ML estimates.

With ML-r²SCAN, we obtain for monoclinic KSr(NH)(NH₂) in P2₁/m (remark: without LO-TO splitting) a highest-frequency Γ mode without LO–TO splitting of 3472 cm^-1.